- MgBeHfO₄ [Pnma, no. 62]: ML-HSE06 high-frequency relative permittivity 3.38
- amorphous As₃₁Ge₂₃Ga₁₃S₃₃: ML-r2SCAN with HSE06's shift (remark: a learned potential made the glass; this method failed a lab check) estimated Tauc-plot optical bandgap 1.02 eV
- P42/n Zr3Si(100) on P63/mmc MoTe2(0001): ML-r2SCAN+rVV10 (remark: this method failed a lab check) work of separation per unit area 1.35 J m⁻²
- CsNaNbF6 [P-31c]: ML-r²SCAN electron effective mass 42 m_0
- In₂TeSe₄ [C2/m, no. 12], indium interstitial: ML-HSE06 (remark: further charges may be stable) E(+1/0) - E_VBM 1.23 eV
- β-Al₁.₂₅In₀.₂₅Ga₀.₅O₃/β-(Al₀.₇₅Ga₀.₂₅)₂O₃ heterojunction, coherently strained to (010)-oriented β-Ga₂O₃: an ML model of a dielectric-dependent hybrid with spin–orbit coupling (remark: this method failed a lab check) electron barrier from β-Al₁.₂₅In₀.₂₅Ga₀.₅O₃ into β-Al₁.₅Ga₀.₅O₃ 0.72 eV
- LiAlSb₂Se₆ [C2, no. 5]: ML-r2SCAN and r2SCAN+rVV10 ε_s 20.2
- cubic InSb (100)/cubic ZnSe₂ (100): ML-r2SCAN+rVV10 with HSE06 band edges hole barrier from InSb into ZnSe₂ 0.47 eV
- Zr₆AlTe₂(11-21) slab [P-62m, no. 189]: ML-r²SCAN surface energy 1.37 J m⁻²
- NaSr₇As₄ [Immm, no. 71]: ML-r2SCAN+rVV10 estimated E_gap 0.00 eV
- Cmcm BaZnOS(010) on P4/nmm Bi2OS2(001), fit 2: ML-r2SCAN+rVV10 with HSE06 band edges hole barrier from BaZnOS into Bi₂OS₂ -0.83 eV
- amorphous Al₁₂O₅₂Se₃₆: ML-r2SCAN with HSE06's shift (remark: a learned potential made the glass; this method failed a lab check) estimated Tauc-plot optical bandgap 3.40 eV
- InGaAs (In content 87.5%)/InAlAs (In content 62.5%) heterojunction, coherently strained to (001)-oriented InAs: ML-HSE06 with spin–orbit coupling (remark: this method failed a lab check) hole barrier from In₀.₈₇₅Ga₀.₁₂₅As into In₀.₆₂₅Al₀.₃₇₅As 0.10 eV
- amorphous Sb26Ge12Si8S54: ML-r2SCAN+D3 (remark: a learned potential made the glass) estimated bandgap energy with band tails omitted 1.79 eV
- Ba₂Pt₆SiB [R-3m, no. 166]: ML-r²SCAN Drude plasma energy ħΩ_p 3.26 eV
- Na₃Gd(BO₃)₂ [P2₁/c, no. 14]: ML-r²SCAN ε_s 9.2
- TlAgCd2Sb2S6 [I-42m]: ML-r2SCAN+rVV10 estimated E_gap 1.69 eV
- orthorhombic SrN₆ (001) contacted by cubic Ag (111): ML-r2SCAN+rVV10 with HSE06 band edges (remark: this method failed a lab check) n-type Schottky barrier height 1.75 eV
- interface between largely disordered Al₃Ti and HfSiO₄, interfacial oxygen 4.5 nm⁻²: ML-r²SCAN (remark: a learned potential made the glass) work of separation W_sep without relaxation 1.75 J m⁻²
- ZnAlMoS4 [Imm2], S vacancy, in the growth that favours it most: ML-r2SCAN with HSE06 band edges (remark: further charges may be stable) E_form (E_F at midgap) 2.16 eV
- MnPd₄Al(131) slab [Fmmm, no. 69]: ML-LDA WF 5.00 eV
- BaLa8Co4 [I4/m]: ML-r²SCAN K_0 25.9 GPa
- CsMgSb [P4/nmm, no. 129], lithium incorporated on the magnesium sublattice: ML-r2SCAN with HSE06 band edges (remark: further charges may be stable) E(0/-1) - E_VBM 0.12 eV
- YAg on a c-BN (001) substrate: ML-r²SCAN interfacial energy σ 2.02 J m⁻²
- MgPt₅Cu₃(100) slab [Pmmm, no. 47]: ML-r²SCAN surface energy 1.69 J m⁻²
- SrInF₅ [C2/c, no. 15], magnesium incorporated on the indium sublattice: ML-DD-RSH-CAM (remark: further charges may be stable) E(0/-1) - E_VBM 4.71 eV
- Cs₂Na₂PbCl₆ [P6₃mc, no. 186]: ML-r²SCAN (remark: without LO-TO splitting) highest optical phonon frequency at Γ 238 cm-1
- Cu₃VSe₄ [I-42m, no. 121]: ML-r²SCAN direction-averaged coefficient of linear thermal expansion (CLTE) at 300 K 10.9 ×10⁻⁶ K⁻¹
- amorphous Hf46Nb23Si16Ca15 oxide: ML-r2SCAN+rVV10 (remark: a learned potential made the glass) energy of formation from the elements -3.35 eV/atom
- Ga₃Sn₅ [P4/mmm, no. 123]: ML-r²SCAN rigidity modulus 7.7 GPa
- TaSn₂ on a GaN (10-10) substrate: ML-r2SCAN with HSE06 band edges (remark: this method failed a lab check) n-type Schottky barrier height 0.87 eV
- CaInGa2Ge2 [P-1]: ML-r²SCAN Drude plasma energy ħΩ_p 3.95 eV